Learned estimates of DFT results for materials that may not exist

Crystal	Symmetry	Case	Theory	Remark	Result
Al6PtY2 (10-12) surface	P-3m1, #164	-	ML-DFT-r2SCAN	-	γ_surf 1.3 J m⁻²
In (101) (I4/mmm) on CuGaSe2 (101) (I-42d)	-	-	ML-r2SCAN+rVV10 with HSE06 band edges	this method failed a lab check	n-type Schottky barrier height 0.5 eV
melt-quenched amorphous Ge16Si12As9Te63	-	-	ML-r2SCAN+D3	a learned potential made the glass	formation energy E_f 0.1 eV atom⁻¹
melt-quenched amorphous Ge56Sb28S16	-	-	ML-r2SCAN+rVV10	a learned potential made the glass	elastic modulus (E) 50 GPa
InAs0.0625P0.9375/In0.5625Al0.125Ga0.3125As on InAs(001)	-	-	ML-HSE06 + spin-orbit coupling	this method failed a lab check	VBO (first layer − the second layer) -0.3 eV
AgMg (110) on top of SrO-terminated SrTiO3 (001)	-	-	ML-r2SCAN+rVV10	this method failed a lab check	work of separation (WoS) 0.8 J m⁻²
alpha-gadolinium sesquisulfide	-	-	ML-DFT-r2SCAN	-	high-frequency dielectric constant 7.4
melt-quenched amorphous (Al2O3)0.504(CaO)0.496	-	-	ML-r2SCAN+rVV10	a learned potential made the glass	ΔE_f -3.3 eV atom⁻¹
AgBTe2	I-42d, #122	diffusion of interstitial silver, ion charge: 1, path: the easiest	ML-r2SCAN+rVV10 on a learned potential's paths	-	activation energy for migration 0.0 eV
As3Pd (1 1 2) surface	I4/mmm, #139	-	ML-DFT-r2SCAN	-	work function 4.8 eV
Fm-3m BaO(100) on P3221 SiO2(01-11)	-	-	ML-r2SCAN+rVV10 with HSE06 band edges	-	VBO (film − the substrate) 3.1 eV
Fe3Si deposited on Si (110), with S segregated at the interface	-	-	ML-r2SCAN with HSE06 band edges	this method failed a lab check	n-type Schottky barrier height 0.3 eV
Al8Li6Sb7N3	P21/c, #14	-	ML-r2SCAN+rVV10	without LO-TO splitting	highest Γ-point phonon frequency 746 cm^-1
In2CaC2 (0001) surface	P-3m1, #164	from the bulk band edges	ML-DFT-HSE06	-	IP 4.2 eV
amorphous As36Al36Hf28 oxide	-	-	ML-r2SCAN+rVV10	a learned potential made the glass	ΔE_f -2.8 eV atom⁻¹
YbBN2	Pnma, #62	-	ML-DFT-r2SCAN	-	predicted bandgap 0.1 eV